Machine-learning estimates, not calculations

Calculations on a complex of Fe incorporated on the Al sublattice and the H interstitial in α-Al$_2$O$_3$ [R$\bar{3}$c] with ML-predicted HSE yield an E$_b$ (Fe$_{Al}^{-1}$ + H$_{i}^{-1}$ → (Fe$_{Al}$–H$_{i}$)$^{-2}$, energy cost of separating the pair) of 0.37 eV.
With ML-estimated HSE, we obtain for Ti on C's site next to interstitial Co in 4H-SiC [P63mc] an E$_b$ (Ti$_{C}^{0}$ + Co$_{i}^{+1}$ → (Ti$_{C}$–Co$_{i}$)$^{+1}$, energy cost of separating the pair) of 0.67 eV.
With ML-estimated HSE, we obtain for a complex of W incorporated on the Hf sublattice and the Be interstitial in monoclinic HfO$_2$ [P2$_1$/c] an E$_b$ (W$_{Hf}^{-1}$ + Be$_{i}^{0}$ → (W$_{Hf}$–Be$_{i}$)$^{-1}$, energy cost of separating the pair) of 0.76 eV.
With ML-HSE, we obtain for a complex of As incorporated on the N sublattice and Ge incorporated on the Al sublattice in AlN an E$_b$ (As$_{N}^{0}$ + Ge$_{Al}^{-1}$ → (As$_{N}$–Ge$_{Al}$)$^{-1}$, energy cost of separating the pair) of 0.9 eV.
With surrogate HSE, we obtain for a complex of C incorporated on the O sublattice and the Mn interstitial in baddeleyite (ZrO$_2$) an E$_b$ (C$_{O}^{-2}$ + Mn$_{i}^{-1}$ → (C$_{O}$–Mn$_{i}$)$^{-3}$, energy cost of separating the pair) of 0.04 eV.
Calculations on a complex of the Cu interstitial and a Si interstitial in Si with ML-estimated HSE yield an E$_b$ (Cu$_{i}^{+1}$ + Si$_{i}^{+1}$ → (Cu$_{i}$–Si$_{i}$)$^{+2}$, energy cost of separating the pair) of 0.35 eV.
With ML-predicted HSE, we obtain for a complex of Sc incorporated on the In sublattice and the Cu interstitial in bixbyite In$_2$O$_3$ [Ia$\bar{3}$] an E$_b$ (Sc$_{In}^{0}$ + Cu$_{i}^{+1}$ → (Sc$_{In}$–Cu$_{i}$)$^{+1}$, energy cost of separating the pair) of 0.28 eV.